# Predictions of a model fitted to DFT (not first-principles results)

When NbTa4B2 [I4/mcm] is calculated with ML-r2SCAN, the K0 is 241 GPa.